Learned estimates of DFT results for known or invented materials

formula	method	remark	volumetric mass density [g/cm3]
amorphous Hf37Al33Ni22Zr8 oxide	ML-r2SCAN+rVV10	a learned potential made the glass	6.73
amorphous Ge43Sb14Se19S24	ML-r2SCAN+rVV10	a learned potential made the glass	4.52
melt-quenched amorphous Tc67Hf20Ta13	ML-DFT-r2SCAN	a learned potential made the glass	12.04
amorphous Y53W47 oxide	ML-r2SCAN+rVV10	a learned potential made the glass	5.94
glassy Zn60Se25B15	ML-r2SCAN+rVV10	a learned potential made the glass	5.30
amorphous As22In13Te45Se20	ML-r2SCAN+rVV10	a learned potential made the glass	5.38
melt-quenched amorphous Co77Y15B8	ML-DFT-r2SCAN	a learned potential made the glass	7.48
glassy SnO2-Ga2O3-ZnO (molar ratio 72.1:9.3:18.6)	ML-r2SCAN+rVV10	a learned potential made the glass	6.30
glassy ZrO2-GeO2 (molar ratio 65:35)	ML-r2SCAN+rVV10	a learned potential made the glass	5.06
glassy B2O3/In2O3-doped Al2O3 (12 mol% B2O3 and 8 mol% In2O3)	ML-r2SCAN+rVV10	a learned potential made the glass	3.44
glassy Sc2O3-La2O3-Al2O3 (molar ratio 73:19:8)	ML-r2SCAN+rVV10	a learned potential made the glass	4.44
glassy Ga69Se31	ML-r2SCAN+rVV10	a learned potential made the glass	5.13
glassy Mg31Ge29Si28Se12	ML-r2SCAN+rVV10	a learned potential made the glass	3.59
glassy Ge59Te31S10	ML-r2SCAN+rVV10	a learned potential made the glass	5.17
glassy PbO-In2O3-SiO2 (molar ratio 40.7:19.8:39.5)	ML-r2SCAN+rVV10	a learned potential made the glass	6.03
glassy Te51Sb38Se11	ML-r2SCAN+rVV10	a learned potential made the glass	5.76
glassy Si0.58Bi0.42O0.5N0.86	ML-r2SCAN+rVV10	a learned potential made the glass	5.56
amorphous Zr69P31 oxide	ML-r2SCAN+rVV10	a learned potential made the glass	4.43
glassy TiO2-ZrO2-Al2O3 (molar ratio 64.9:30.4:4.7)	ML-r2SCAN+rVV10	a learned potential made the glass	4.38
amorphous Ge oxynitride with 70% N	ML-r2SCAN+rVV10	a learned potential made the glass	4.69
glassy Ga2O3-SnO2-HfO2 (molar ratio 37:37:26)	ML-r2SCAN+rVV10	a learned potential made the glass	6.57
glassy Nb2O5-Al2O3 (molar ratio 73:27)	ML-r2SCAN+rVV10	a learned potential made the glass	4.04
amorphous Hf84Si6N10	ML-DFT-r2SCAN	a learned potential made the glass	13.26
glassy SiO2-Na2O-HfO2-B2O3 (molar ratio 42.9:21.5:34.4:1.2)	ML-r2SCAN+rVV10	a learned potential made the glass	4.47